Surrogate-model predictions

hexagonal lanthanum sesquioxide (P-3m1), Be-Y pair (Be_La–Y_La)
functional: ML-estimated HSE06
remark: shallow levels aren't counted
transition level (-/+) above E_v: 1.1 eV

monoclinic hafnium(IV) oxide (P21/c), P-Ti pair (P_O–Ti_Hf)
functional: estimated HSE06
remark: shallow levels aren't counted
transition level (-/3+) above E_v: 2.58 eV